Predictions of a model fitted to DFT:

[ML-r²SCAN+rVV10] Cs₆Ni₃As₂P₄ (110) in Cmcm, from the bulk band edges: valence band maximum below the vacuum level = 1.8 eV
[ML-r2SCAN] La2Y8Al5In6 in Fm-3m: ω_p = 1.6 eV
[ML-r²SCAN+rVV10 with HSE06 band edges] FeNi(100)/ZrSe₂(0001) stack (remark: this method failed a lab check): electron barrier height = 0.1 eV
[ML-r²SCAN+rVV10] Hg₂GeSe₄ in Pc: direction-averaged phonon thermal conductivity of the isotopically pure crystal at 300 K from the Boltzmann transport equation with r2SCAN = 0.5 W m-1 K-1
[ML-r2SCAN] Y₁₆Zr₁₅TiO₅₆ in R3̄m: predicted bandgap = 3.2 eV
[ML-r2SCAN] Sc₅Mg₄Ni (110) in P4/mmm: E_surf = 1.1 J/m2
[ML-r²SCAN+rVV10] melt-quenched amorphous Ge₀.₈₇Zn₀.₁₃O₁.₈₇ (remark: a learned potential made the glass): density = 3.9 g/cm^3
[ML-r2SCAN] Cd/HfO₂ stack, interfacial oxygen 2 nm⁻² (remark: a learned potential made the glass): unrelaxed work of adhesion = 2.0 J/m2
[ML-r²SCAN+rVV10] Ca₂UTl₃Se₂S₄ in P3̄m1: predicted bandgap = 0.9 eV
[ML-r2SCAN] ThHTe in P4/nmm: bulk elastic modulus = 72 GPa
[ML-r2SCAN] W₃In/Al₂O₃ stack (remark: a learned potential made the glass): unrelaxed work of adhesion = 0.8 J/m2
[ML-r2SCAN] Cu9Cd3SnAs3S13 in R3, (01-12) surface: valence band maximum below the vacuum level = 5.1 eV
[ML-r²SCAN+rVV10] Cs₃K₃H₄C₄O₅ in P3: bulk elastic modulus = 20 GPa
[ML-r²SCAN+rVV10] melt-quenched amorphous Hf₀.₅₈Ti₀.₄₂Ox (remark: a learned potential made the glass): modulus of elasticity in tension = 139 GPa
[ML-r²SCAN+rVV10] Ag(111) on Ti-ended Ti3SiC2(0001) (312 MAX structure) (remark: this method failed a lab check): interface separation energy = 3.3 J/m2
[ML-r2SCAN] In₄Fe₂Sn₃Ir₃Pd₆ in P4₂/mcm: shear modulus = 41 GPa